Estimated by a model fitted to DFT

Compound	Space group	System	Functional	Migration barrier [eV]
Ge	-	vacancy-assisted diffusion of substitutional Se on Ge sites, q = 0	surrogate DFT-r2SCAN	1.48
CdTe	-	interstitial Pd (Pdᵢ) diffusion, q = +1	estimated DFT-HSE06	0.34
ZnO	P63mc	Ti migration by the interstitial mechanism, wurtzite, charge +3	ML-DFT-r2SCAN	1.18
rutile TiO₂	-	interstitial vanadium diffusion, q = +2	surrogate DFT-r2SCAN	1.52
rhombohedral YOF	-	interstitial Ar (Arᵢ) diffusion, q = 0	estimated DFT-r2SCAN	1.46
ZnTe	-	interstitial Sb (Sbᵢ) diffusion, q = -1	ML-DFT-HSE06	0.71
GaAs	-	interstitial Sn (Snᵢ) diffusion, q = +4	surrogate DFT-r2SCAN	1.87
Nb	-	vacancy-assisted diffusion of substitutional S on Nb sites	ML-estimated DFT-r2SCAN	1.08
zincblende ZnS	-	interstitial N (Nᵢ) diffusion, q = 0	ML-DFT-r2SCAN	1.5
4H-SiC	-	vacancy-assisted diffusion of substitutional O on C sites, q = -2	estimated DFT-HSE06	3.65
HfSiO4	I41/amd	Ar migration by the interstitial mechanism, zircon-type, charge 0	surrogate DFT-HSE06	0.18
Sc2O3	Ia-3	Co migration by the interstitial mechanism, bixbyite, charge +1	ML-predicted DFT-HSE06	1.38
GaP	-	vacancy-assisted diffusion of substitutional B on Ga sites, q = -3	surrogate DFT-r2SCAN	2.34
rutile GeO₂	-	interstitial Sb (Sbᵢ) diffusion, q = +5	estimated DFT-r2SCAN	2.08
β-Ga₂O₃	-	interstitial Au (Auᵢ) diffusion, q = +3	ML-DFT-r2SCAN	1.11
bixbyite Y₂O₃	-	interstitial Cl (Clᵢ) diffusion, q = -1	ML-estimated DFT-r2SCAN	1.54
zircon-type ZrSiO₄	-	interstitial S (Sᵢ) diffusion, q = +2	ML-DFT-r2SCAN	1.38
fluorite-type CaF₂	-	vacancy-assisted diffusion of substitutional Mo on Ca sites, q = -1	estimated DFT-r2SCAN	2.62
θ-Al₂O₃	-	interstitial W (Wᵢ) diffusion, q = +1	ML-DFT-r2SCAN	1.04
rhombohedral LiTaO₃	-	interstitial Sn (Snᵢ) diffusion, q = 0	surrogate DFT-HSE06	0.92
zincblende BAs	-	interstitial Sb (Sbᵢ) diffusion, q = +1	ML-DFT-r2SCAN	1.84
tetragonal ZrO₂	-	vacancy-assisted diffusion of substitutional Si on O sites, q = +2	surrogate DFT-r2SCAN	2.03
MgO	-	interstitial Pt (Ptᵢ) diffusion, q = 0	ML-predicted DFT-r2SCAN	0.81
ordered zincblende Si₀.₅Ge₀.₅	-	interstitial Sn (Snᵢ) diffusion, q = +1	ML-estimated DFT-HSE06	1.41
fluorite-type NiSi₂	-	vacancy-assisted diffusion of substitutional Pd on Si sites	estimated DFT-r2SCAN	1.93
bixbyite In₂O₃	-	vacancy-assisted diffusion of substitutional C on O sites, q = 0	ML-predicted DFT-r2SCAN	1.93
GaSb	-	interstitial Pd (Pdᵢ) diffusion, q = +2	ML-DFT-r2SCAN	0.58
AlN	-	interstitial Pt (Ptᵢ) diffusion, q = +1	surrogate DFT-r2SCAN	1.1
Ru	P63/mmc	Al migration by the vacancy mechanism, hcp, on Ru's site, paired with a vacancy of Ru	surrogate DFT-r2SCAN	2.12
AlAs	-	vacancy-assisted diffusion of substitutional N on As sites, q = -1	estimated DFT-r2SCAN	2.59
ZnSe	-	interstitial Al (Alᵢ) diffusion, q = 0	estimated DFT-r2SCAN	1.01
Cu	Fm-3m	Sr migration by the vacancy mechanism, fcc, on Cu's site, paired with a vacancy of Cu	estimated DFT-r2SCAN	1.33